According to ML-r2SCAN, NaTi3Ge6MoAs10 (space group R-3m) has an ω_p of 2.2 eV.
At the ML-r2SCAN level, LaSmBiO2 (space group P-3m1) shows an ω_p of 4.2 eV.
At the ML-r2SCAN level, HfO2FeGa2Pd3 (space group Amm2) shows an ω_p of 2.6 eV.
According to ML-r2SCAN, La10Ta2H2N11 (space group Cmc21) has an ω_p of 1.8 eV.
According to ML-r2SCAN, Os2Ni9Zn (space group P4/mmm) has an ω_p of 3.2 eV.
According to ML-r2SCAN, ordered Mg0.5Zn0.5Mn2S4 (space group C2/m) has an ω_p of 1.7 eV.
According to ML-r2SCAN, CaLa5MnGa6Rh4 (space group Cm) has an ω_p of 2.2 eV.
According to ML-r2SCAN, Mg16GaPd12 (space group P-3m1) has an ω_p of 5.6 eV.
According to ML-r2SCAN, Sr4LaIn5 (space group P4/mmm) has an ω_p of 4.2 eV.
At the ML-r2SCAN level, Co2HgPd4Pt2 (space group I222) shows an ω_p of 4.6 eV.
At the ML-r2SCAN+U level, Ra2MnScO6 (space group Fm-3m) shows an ω_p of 1.6 eV.
According to ML-r2SCAN, Ta4Nb2Ga3C3 (space group C2/c) has an ω_p of 4.1 eV.
At the ML-r2SCAN level, BaCa3La4Al4Rh8 (space group Imm2) shows an ω_p of 2.6 eV.
At the ML-r2SCAN level, NiSnP (space group P21/c) shows an ω_p of 2.0 eV.
At the ML-r2SCAN level, Si5SrCo4 (space group C2/m) shows an ω_p of 3.1 eV.
According to ML-r2SCAN, Mo2Nb3Cr4 (space group C2/m) has an ω_p of 4.4 eV.